ML-r2SCAN gives a-Si0.9Al0.1O1.187N0.509 (remark: a learned potential made the glass) a predicted Eg including tail states of 3.90 eV. ML-HSE06 predicts that a-Ge32Al17Ga4S38Se9 (remark: a learned potential made the glass) has a predicted E_gap (excl. tail states) of 2.29 eV. ML-HSE06 gives a-As61S39 (remark: a learned potential made the glass) a predicted E_gap (excl. tail states) of 2.18 eV. ML-HSE06 predicts that a-Si0.45La0.41Al0.14O1.255N0.314 (remark: a learned potential made the glass) has a predicted Eg including tail states of 4.46 eV. ML-HSE06 predicts that amorphous Ge31Ga6As8S28Te27 (remark: a learned potential made the glass) has a predicted E_gap (excl. tail states) of 1.68 eV. ML-r2SCAN gives amorphous 37Al2O3–53.4SrO–9.6TiO2 (mol%) (remark: a learned potential made the glass) a predicted Eg including tail states of 3.67 eV. ML-HSE06 gives a-Y0.44Al0.34La0.22O1.072N0.285 (remark: a learned potential made the glass) a predicted Eg including tail states of 3.79 eV. ML-HSE06 predicts that a-Ge38Sb4Te58 (remark: a learned potential made the glass) has a predicted E_gap (excl. tail states) of 1.19 eV. ML-r2SCAN predicts that amorphous Si51La32Al17 oxynitride with 21% N (remark: a learned potential made the glass) has a predicted Eg including tail states of 3.43 eV. ML-r²SCAN+D3 gives amorphous As32Sn7Ge4Se36Te21 (remark: a learned potential made the glass) a predicted E_gap (excl. tail states) of 1.31 eV. ML-HSE06 predicts that a-Ga27Sb17Se41Te15 (remark: a learned potential made the glass) has a predicted E_gap (excl. tail states) of 2.00 eV. ML-r²SCAN+D3 gives a-As49Si12Ge6Se33 (remark: a learned potential made the glass) a predicted E_gap (excl. tail states) of 1.56 eV.